ML estimates for materials that may not exist:

formula, symmetry, functional, predicted bandgap energy [eV]
barium tin oxide Ba4SnO, #15, ML-HSE06, 0.0